orthorhombic KBaNbO4 [Pnma] by ML-r2SCAN -> E_coh per atom 5.85 eV atom⁻¹